# Output of a DFT surrogate for materials that may not exist (not first-principles results)

compound	symmetry	functional	result
Ca2PtAu3Sn4	#160	ML-r2SCAN	rms Fermi velocity ⟨v_F²⟩^(1/2) 7.7 ×10⁵ m/s
Ba2ScGa4	Immm	ML-r2SCAN	elastic stiffness constant C12 24 GPa
HoRh(110) covered by Na(110)	-	ML-r²SCAN+rVV10	shortest nearest-neighbour distance across the interface 2.9 Å
AlKO3	#57	ML-r2SCAN	total intensity of the IR-active modes 1779 km/mol